# Approximate values from a learned model (not calculations)

ML-r2SCAN+rVV10 run on TlGa5Sb8 (space group P-4) finished: bulk elastic modulus = 42.8 GPa
ML-r²SCAN run on Al3Ge2 (space group Amm2) finished: estimated energy band gap = 0.00 eV
ML-r²SCAN run on Ni2Ge on Si(111), with segregated B finished: interfacial energy = 0.30 J/m2
ML-r²SCAN run on Sn2O4Se (space group P-3m1) finished: plasma energy ħω_p = 1.80 eV
ML-r²SCAN run on Cs2SrAs2O7 (space group P43212) finished: average electron effective mass = 0.48 mₑ
ML-r2SCAN+rVV10 with HSE06 band edges run on Sc2Te3(001) [Fddd]/SrTiO3(100) [Pm-3m] finished: barrier height for holes going from Sc2Te3 to SrTiO3 = 3.22 eV
ML-r²SCAN run on Ca2TlO2 (space group P-3m1), Vac_O (q = 0) center, in the oxygen-rich limit finished: defect formation enthalpy ΔH_f = 4.96 eV
ML-HSE06 + SOC run on AlSb0.25As0.75/MgS interface, strained to GaAs (001) (remark: this method failed a lab check) finished: barrier height for holes going from AlAs0.75Sb0.25 to MgS = 2.54 eV